# A fitted model's guesses (not first-principles results)

| crystal | symmetry | system | method | remark | result |
|---|---|---|---|---|---|
| monoclinic VCrInFeO8 | C2/m | - | ML-r²SCAN+U | - | bulk modulus B_0 151 GPa |
| Ni(111)–1L-MoSe2 interface | - | - | ML-r²SCAN+rVV10 | - | unrelaxed work of separation W_sep 1.24 J/m^2 |
| Mo | - | dilute Cu impurity | ML-r²SCAN | - | enthalpy of dissolution of the solute from its elemental form 1.12 eV |
| monoclinic Cs2Na2PbBr6 | P21/c | - | ML-r²SCAN+rVV10 | - | hole effective mass m_p* 3.08 m₀ |
| monoclinic TbMoO4F | P21/c | - | ML-r²SCAN | - | average lattice thermal conductivity κ_L at room temperature without isotope scattering (Boltzmann transport equation, r2SCAN) 2.48 W/mK |
| rhombohedral Sr7Zr(BO3)6 | R-3 | strontium–zirconium anti-site defect pair, charge: 0 | ML-r²SCAN | - | close anti-site pair energy 1.41 eV |
| cubic GaSb(110) covered by perovskite NdScO3(001) | - | - | ML-r²SCAN+rVV10 with HSE06 band edges | 4f levels left out | valence band offset of NdScO3 with respect to GaSb -3.32 eV |
| tetragonal FeNi8 | I4/mmm | nickel–iron anti-site defect pair, charge: 0 | ML-r²SCAN | - | close anti-site pair energy 0.14 eV |
| Ta2Ru4CuGe | P4/mmm | (001) surface | ML-RPBE | - | ΔE_H (RPBE) -0.48 eV |
| orthorhombic Ba2LaInS5 | Cmc21 | neutral Ba vacancy (VBa), Ba-rich growth conditions | ML-r²SCAN+rVV10 | - | defect formation enthalpy ΔH_f 7.67 eV |
| amorphous Si0.74Sr0.26O1.265N0.316 | - | - | ML-r²SCAN | a learned potential made the glass | formation energy per atom -2.62 eV/atom |
| cubic FeCo(110)/cubic SrO(100) | - | - | ML-r²SCAN+rVV10 | this method failed a lab check | interface separation energy 0.99 J/m^2 |